Surrogate-model predictions

crystal  space group  system  functional  remark  result
β-Ga2O3  C2/m  1NN complex of I substituting for O with In occupying one Ga site  ML-estimated HSE06  shallow levels aren't counted  location of ε(+3/+2) above the valence band edge 0.48 eV
cubic BN  -  single Nb atom replacing B immediately neighbouring a single Zr atom replacing B  estimated HSE06  shallow levels aren't counted  ε(+2/+1) − E_V 2.82 eV